crystal  symmetry  case  method  result
Sc₂CuSi₆NiPd₂  P3m1  -  ML-r²SCAN  states at Fermi level 0.308 per eV per atom
HoSeF  R-3m  at 300 K  ML-r²SCAN  median free path (heat carriers) 25.1 nm